Surrogate-model predictions

Formula & System & Method & Result \\
\hline
3C-SiC & Se on C's site next to interstitial Si & estimated HSE06 & binding energy, neutral complex from neutral partners 0.05 eV \\
polar orthorhombic HfO2 & single Cr interstitial immediately neighbouring the C_i defect & ML-predicted HSE06 & binding energy of the pair in charge state -4 0.36 eV \\